Surrogate-model predictions for materials that may not exist (not first-principles results):

We ran ML-r²SCAN shifted to the HSE06 gap on Sr2GeN2 [Pnma] and found that its estimated absorption onset energy minus bandgap is 0.14 eV.
We ran ML-r²SCAN on LaNpSi6N11 [P2/m] and found that its polaron-renormalized hole effective mass is 9 m_0.
When CsLiZnSe2 [C2/c] is calculated with ML-r²SCAN+rVV10, the electron DOS effective mass is 0.26 m_0.
When Mg4Ti3Cu2NiPt2 [P21/m] is calculated with ML-r²SCAN, the reflectance (λ = 550 nm) is 55 %.
When GeHfTe [Cmcm] is calculated with ML-r²SCAN+rVV10, the mean imaginary part of the interband dielectric function from 800 to 2500 nm is 11.
We ran ML-r²SCAN shifted to the HSE06 gap on LiCuHfTe3 [Cmcm] and found that its long-wavelength refractive index is 3.7.
We ran ML-r²SCAN on Ba2PtSn2 [C2/m] and found that its interband imaginary permittivity ε″ at 3 eV is 9.
We ran ML-r²SCAN on CuZn4 [I4/mmm] and found that its formation energy with SOC is 0.0 eV atom⁻¹.
When a (10-12) slab of TiSnGeO6 [P-31c] is calculated with ML-r²SCAN+U, the E − E_VBM of occupied surface states is 0.48 eV.
We ran ML-r²SCAN on Sc2Cu7Al [P-4m2] and found that its hyperbolic spectral bandwidth Δ(ħω) is 0.00 eV.
When Ba2Pt3FeGa4 [P-4m2] is calculated with ML-r²SCAN, the mean imaginary part of the interband dielectric function from 800 to 2500 nm is 41.
We ran ML-r²SCAN shifted to the HSE06 gap on Hf3Ga6Sn5OF36 [P-1] and found that its long-wavelength Δn is 0.03.